crystal	method	remark	Young's modulus E [GPa]
amorphous Au84Y16 oxynitride with 40% N	ML-r2SCAN+rVV10	a learned potential made the glass	58
amorphous aluminum tungsten germanium oxide (Al0.65W0.19Ge0.16O1.865)	ML-r2SCAN+rVV10	a learned potential made the glass	98
a-Si-Nb-Al-O (cation ratio Si:Nb:Al = 77:17:6)	ML-r2SCAN+rVV10	a learned potential made the glass	61
Fe-C-K amorphous alloy (22 at.% C and 18 at.% K, balance Fe)	ML-r2SCAN	a learned potential made the glass; the modulus is about 15% above a fully relaxed glass's	64
a-Si0.056C0.944:H (10 at.% H, 2.085 g/cc)	ML-r2SCAN+rVV10	a learned potential made the glass	208
amorphous bismuth silicon oxide (Bi0.74Si0.26O1.63)	ML-r2SCAN+rVV10	a learned potential made the glass	50.3
a-Si13.7B13.3Al12.1O51.8N9.1	ML-r2SCAN+rVV10	a learned potential made the glass	84
amorphous hafnium yttrium titanium silicon oxide (Hf0.69Y0.17Ti0.11Si0.03O1.915)	ML-r2SCAN+rVV10	a learned potential made the glass	138
amorphous Ti70Hf17Zr11Si2 oxynitride with 41% N	ML-r2SCAN+rVV10	a learned potential made the glass	157
amorphous Zn76Ga14Si6Sb4 oxide	ML-r2SCAN+rVV10	a learned potential made the glass	93
a-Si23.2La11.6Zr5.2O31.2N28.8	ML-r2SCAN+rVV10	a learned potential made the glass	114
a-Se-Si-Ge-S (16 at.% Si, 16 at.% Ge and 4 at.% S, balance Se)	ML-r2SCAN+rVV10	a learned potential made the glass	12.9